Compound, Method, Unrelaxed work of separation [J/m²]
single-layer MoSSe (Se side down) on a Sb(01-12) electrode, ML-r2SCAN+rVV10, 0.4
monolayer α-In2Se3 (tetrahedral In down) on ZrC(100), ML-r2SCAN+rVV10, 0.4
single-layer GaTe on a TiN(100) electrode, ML-r2SCAN+rVV10, 0.5
single-layer SnS2 on a Pt(100) electrode, ML-r2SCAN+rVV10, 2.7
single-layer antimonene on a Nb2CS2 electrode, ML-r2SCAN+rVV10, 0.3
single-layer BiOI on a Td-WTe2 electrode, ML-r2SCAN+rVV10, 0.2
single-layer PbI2 on a NbC(100) electrode, ML-r2SCAN+rVV10, 0.3
monolayer MoSSe (S side down) on Nb(110), ML-r2SCAN+rVV10, 2.2